ML estimates for known or invented materials:

compound & space group & case & theory & remark & result \\
\hline
GaInNaRbGe$_{2}$O$_{8}$ & No. 14 & - & ML-r2SCAN & - & electron effective mass 0.38 m0 \\
MgHo$_{2}$Ge$_{2}$ & No. 127 & Mg_Ho–Ho_Mg double antisite, charge: 0 & ML-r2SCAN & - & energy cost of swapping two nearby atoms 1.90 eV \\
orthorhombic SiSe$_{2}$(010)/tetragonal ZnF$_{2}$(100) heterojunction & - & - & ML-r²SCAN+rVV10 with HSE06 band edges & - & E$_{v}$(SiSe$_{2}$) - E$_{v}$(ZnF$_{2}$) 3.80 eV \\
Fe$_{3}$TaPo$_{4}$(100) surface & No. 215 & - & ML-r²SCAN+rVV10 & - & ionization potential 4.33 eV \\
two-layer TiTeS slab & - & - & ML-r²SCAN+rVV10 & this method failed a lab check & reversible work of separation per unit interface area 0.319 J/m² \\
PaPb$_{2}$Li$_{3}$S$_{6}$ & No. 12 & protactinium-site vacancy (VPa) & ML-r²SCAN with HSE06 band edges & further charges may be stable & (0/-) thermodynamic transition level above the valence band edge 0.57 eV \\
Sn & No. 229 & isolated Mg impurity & ML-r2SCAN & - & dissolution energy from the elemental solute -0.07 eV \\
Ga$_{2}$Ti$_{3}$ & No. 51 & neutral titanium-site vacancy (VTi), Ti-rich limit & ML-r2SCAN & - & formation energy 1.80 eV \\
PtZn$_{3}$Sc$_{2}$Hf$_{6}$S$_{13}$ & No. 59 & - & ML-r2SCAN & - & room-temperature resistivity 76 μΩ cm \\
Zn in Ni at 550 K & - & - & ML-r2SCAN & - & free energy of solute segregation to grain boundaries -0.17 eV \\
Sc2NbC2Br & P63/mmc & - & ML-r2SCAN & - & rigidity modulus 90 GPa \\
Sr$_{4}$Ge$_{3}$ & No. 148 & - & ML-r2SCAN & - & rigidity modulus 22.8 GPa \\